Neural-network predictions (not first-principles results):

Compound, Symmetry, Functional, Imaginary dielectric function ε2 (interband only) at 1 eV
Ho3ScTi2Nb2C8, I4mm, ML-DFT (r2SCAN), 23.4
La7Y3Ga3Ni6Pt, "P4/nmm, No. 129", ML-DFT (r2SCAN), 34.1
RbCu8, "I4/mmm, No. 139", ML-DFT (r2SCAN), 20.5
Y2MgIr2, C2/c, ML-DFT (r2SCAN), 30.7
ScCaGa2Al2, "P4mm, No. 99", ML-DFT (r2SCAN), 25.5
MgTa2C3, P63/mcm, ML-DFT (r2SCAN), 21.9
Zr2Zn3, Cmcm, ML-DFT (r2SCAN), 29.9
Cu2TeS4, "Fd-3m, No. 227", ML-DFT (r2SCAN), 14.6
Sc2MnSi, "Amm2, No. 38", ML-DFT (r2SCAN), 26.7
Mg2ZrIn4Pt, "I4/mmm, No. 139", ML-DFT (r2SCAN), 39.3
NdNi3Al, Pm-3m, ML-DFT (r2SCAN), 41.5
Ba3Li9La6Ge7, "Imma, No. 74", ML-DFT (r2SCAN), 13.7
Y5Zn12Ga18, "P4/nbm, No. 125", ML-DFT (r2SCAN), 56
Ta5Ga2Al, I4/mcm, ML-DFT (r2SCAN), 33.0
LaPt5Ir6, Pmm2, ML-DFT (r2SCAN), 70
TaGe, "Cmc21, No. 36", ML-DFT (r2SCAN), 34.0